At the ML-r2SCAN level, the strontium calcium vanadium oxide SrCa$_2$V$_2$O$_8$ in R-3m shows a formation energy of -3.1 eV per atom. According to ML-r²SCAN+rVV10, Sc$_5$Si$_2$Te in I4/mcm has a formation energy of -0.9 eV per atom.